At the ML-r2SCAN level, Ti₉Ta₃Sn₃C₈Bi₃ (space group Pm) shows a plasma frequency of 3.8 eV.
According to ML-r2SCAN, CuW on amorphous ZrO2 (remark: a learned potential made the glass) has a rigid work of separation of 1.8 J/m².
At the ML-r²SCAN+rVV10 level, non-crystalline GeO₂–WO₃–ZrO₂ (70 mol% GeO₂, 15 mol% WO₃, 15 mol% ZrO₂) (remark: a learned potential made the glass) shows a ΔE_form of -2.0 eV/atom.
According to ML-r²SCAN+rVV10, amorphous Ag52Ge19Sn17Ti12 oxide (remark: a learned potential made the glass) has a density of 6.4 g/cm³.
At the ML-r²SCAN+rVV10 with HSE06 band edges level, the hexagonal Cd(0001)/trigonal HfS₂(0001) contact (remark: this method failed a lab check) shows a Schottky barrier Φn of 0.2 eV.
According to ML-r2SCAN, BaNa₇B₂₄H₂₄Br₅ (space group R3̄m) has a hole effective mass of 2.8 m₀.
According to ML-PBEsol + spin-orbit coupling, Mo₃C (space group P6̄m2) has an electrical resistivity at 300 K of 16 micro-ohm cm.
According to ML-r2SCAN, a solid solution of chlorine in silver at a temperature of 850 K has a Gibbs free energy of grain boundary segregation of -0.5 eV.
According to ML-r2SCAN, LaHf₂ (101̄0) (space group P6/mmm) has a work function Φ of 2.8 eV.
At the ML-r2SCAN level, AlC (space group P42/mnm) shows a mean κ_lat at 300 K with no phonon–isotope scattering (r2SCAN phonon BTE) of 56 W m⁻¹ K⁻¹.
At the ML-HSE06 level, (NO)(PF₆) (space group Cc) shows a high-frequency dielectric constant of 2.0.
According to ML-RPBE, the (101) surface of AgIn2Ga9 (space group P4/mmm) has a N adsorption energy (RPBE) of 0.8 eV.